Estimated by a model fitted to DFT

* Au(111) on VN(001) (rock salt structure): ML-estimated r²SCAN+rVV10 (remark: this method has passed no lab check, and failed one on pairs that react) work of separation 1.51 J/m²
* cubic HfN (100)/cubic CdO (100): ML-estimated r²SCAN+rVV10 (remark: this method failed a lab check: work of separation) work of separation 3.38 J/m²
* Fm-3m CaF2(110) on C2/m MgV2O6(10-1): ML-estimated r²SCAN+rVV10 work of separation 0.67 J/m²
* orthorhombic Y4C5 (100)/cubic Pb (111): ML-estimated r²SCAN+rVV10 work of separation 1.25 J/m²